| crystal | functional | remark | static dielectric constant |
|---|---|---|---|
| amorphous Ge<sub>0.55</sub>Si<sub>0.22</sub>In<sub>0.19</sub>Zr<sub>0.04</sub>O<sub>1.905</sub> | ML-r2SCAN | a learned potential made the glass | 8 |